# Learned estimates of DFT results (not calculations)

With ML-r2SCAN meta-GGA, we obtain for Th and S on each other's sites in Th$_{5}$AsS$_{4}$ [No. 71] (charge: 0) a defect formation energy E$_{form}$ of a closely spaced antisite pair of 5.0 eV.